Neural-network predictions for real and hypothetical materials (not calculations):

Q: What does ML-DD-RSH-CAM give for Ag vacancy in LaNd3Zr8Ag4N16 (P63mc) (remark: further charges may be stable; 4f levels left out)?
A: The transition level above valence band (0/-1) is 0.09 eV.